Properties predicted by machine learning for possibly hypothetical materials.

With ML-DFT (r2SCAN), we obtain for Zr₁₂Al₃Ge₉Pt₈Au₄ [Cm] a R(633 nm) of 50.3 %. With ML-DFT (r2SCAN), we obtain for NiCo₇Ti₄₂Y₆As₁₆ [Pmn2₁] a modulus of elasticity of 185 GPa. With ML-DFT (r2SCAN), we obtain for Sn₃CaGeAs [P4/mmm] a CIELAB lightness L* of 86.6. With ML-r²SCAN shifted to the HSE06 gap, we obtain for TcTlAgF₆ [P3̄1c] an optical birefringence at 589 nm of 0.026. Calculations on SnZr₇O₁₆ [C2/c] with ML-DFT (r2SCAN) yield an average phonon frequency ⟨ω⟩ of 372 1/cm. Calculations on AgInTeSe [Cc] (at 300 K) with ML-r²SCAN+rVV10 yield a 100 × τ_4ph⁻¹/τ_total⁻¹ for heat-carrying modes of 35.2. Calculations on TiMgCu₂S₄ [I4̄2m] with ML-DFT (r2SCAN) yield a Fröhlich α (holes) of 0.64. With ML-DFT (r2SCAN), we obtain for RhRuRe₃O₁₀ [Fddd] a DFT+SOC formation energy of -1.37 eV/atom.